Machine-learning estimates, not calculations

Calculations on the first-neighbour pair formed by the N-on-Ge substitution and the P_Ge substitutional defect in germanium with estimated HSE06 yield a binding energy for E_F pinned at mid-gap of 1.1 eV. With ML-estimated HSE06, we obtain for lanthanum on the silicon site next to a F_i interstitial in 4H-SiC a binding energy of the complex formed via La_Si(+1) + F_i(+1) → La_Si–F_i(+2) of 1.16 eV. Calculations on a nearest-neighbor pair of tin at a zinc site and substitutional nitrogen on the oxygen sublattice in wurtzite ZnO with ML-HSE06 yield a neutral complex dissociation energy of 2.73 eV. Calculations on a nearest-neighbor pair of an extra, interstitial manganese atom and titanium at a gallium site in zinc-blende GaAs with ML-HSE06 yield an energy released by the reaction Ti_Ga(+1) + Mn_i(+1) → Ti_Ga–Mn_i(+2) of 0.09 eV. With ML-HSE06, we obtain for a complex of Lu occupying one Hf site and the Ta_Hf substitutional defect at nearest-neighbour separation in HfO2 (space group Pca21) an association energy for Lu_Hf(0) + Ta_Hf(+1) → Lu_Hf–Ta_Hf(+1) of 0.11 eV. With ML-HSE06, we obtain for Sc on Zr's site next to interstitial Be in monoclinic ZrO2 a binding energy of the complex formed via Sc_Zr(0) + Be_i(+2) → Sc_Zr–Be_i(+2) of 0.35 eV. Calculations on Be on Sn's site next to Y on Sn's site in litharge-type SnO with estimated HSE06 yield a binding energy (positive if they attract) (Be_Sn(-1) + Y_Sn(+1) → Be_Sn–Y_Sn(0)) of 0.54 eV. Calculations on the first-neighbour pair formed by Zr on the W sublattice and the Cl_Se substitutional defect in 2H-WSe2 (space group P63/mmc) with surrogate HSE06 yield a complex binding energy, Cl_Se(+1) + Zr_W(-2) → Cl_Se–Zr_W(-1) of 1.41 eV. Calculations on B substituting for Si adjacent to the As-on-Si substitution in quartz (SiO2) (space group P3221) with ML-estimated HSE06 yield a binding energy of the neutral pair of 3.99 eV. With ML-estimated HSE06, we obtain for an interstitial K atom next to an interstitial vanadium atom in bixbyite diindium trioxide a binding energy Eb for K_i^+ + vanadium_i^2+ ⇌ (K_i-vanadium_i)^3+ (isolated defects minus complex) of -0.55 eV. Calculations on P at a site normally held by Al as a nearest neighbour of Mg at a site normally held by Al in theta-Al2O3 with ML-estimated HSE06 yield a binding energy (Fermi level at mid-gap) of 1.19 eV. With surrogate HSE06, we obtain for the Li-on-Ge substitution and the C_i defect side by side in zinc-blende SiGe (an ordered alloy) a binding energy when E_F lies at the valence band's top of 2.31 eV. Calculations on a vacancy left by a missing Al atom with substitutional Te on the N site as its nearest neighbour in wurtzite AlN (space group P63mc) with ML-predicted HSE06 yield a pair binding energy (Te_N(+1) + v_Al(0) → Te_N–v_Al(+1)) of 4.94 eV. Calculations on Al on the Sn sublattice next to one As atom in place of a host Sn atom in rutile SnO2 with estimated HSE06 yield a binding energy with pair and constituents neutral of 2.59 eV. With ML-HSE06, we obtain for substitutional W on the Ti sublattice beside P in place of one O atom in tetragonal SrTiO3 a fixed-charge binding energy for P_O(-1) + W_Ti(0) → P_O–W_Ti(-1) of 0.31 eV. With estimated HSE06, we obtain for Ge on the C sublattice paired with interstitial Fe at nearest-neighbour distance in C (space group Fd-3m) a binding energy (positive if they attract) (Ge_C(0) + Fe_i(-1) → Ge_C–Fe_i(-1)) of 0.84 eV.